Estimates for ideal, clean interfaces

| crystal | functional | remark | work of separation [J/m2] |
|---|---|---|---|
| Fm-3m Au(111) on R-3m Ti8C5(01-12) | ML-r²SCAN+rVV10 | - | 2.8 |
| rhombohedral AlF3 (01-12) with a rhombohedral GaBO3 (10-11) overlayer | ML-r²SCAN+rVV10 | - | 0.9 |
| Cmcm YGe(010) on Fm-3m Al(100) | ML-r²SCAN+rVV10 | - | 1.9 |
| Fm-3m Co2MnSi(110) on P6/mmm ThNi2(10-10) | ML-r²SCAN+rVV10 | - | 4.2 |
| rhombohedral FeBO3 (0001) with a rhombohedral Ti5Al2C3 (0001) overlayer | ML-r²SCAN+rVV10 | this method failed a lab check: work of separation | 3.5 |
| cubic HfRu (100) with a trigonal Ag2F (01-11) overlayer | ML-r²SCAN+rVV10 | - | 3.8 |
| tetragonal Ta5Si3 (110) with a face-centered cubic Al (111) overlayer | ML-r²SCAN+rVV10 | - | 3.6 |
| rhombohedral YOF (0001) with an orthorhombic FeAl6 (001) overlayer | ML-r²SCAN+rVV10 | this method failed a lab check: work of separation | 0.7 |